Learned estimates of DFT results for real and hypothetical materials (not first-principles results)

Na₄Mo₆CSeO₂₄ (P2₁/c) / ML-r2SCAN shifted to the HSE06 gap / n(0): 2.04
Cs4U3Ge4O17 (Cm) / ML-r2SCAN+U shifted to the HSE06 gap / n(0): 1.79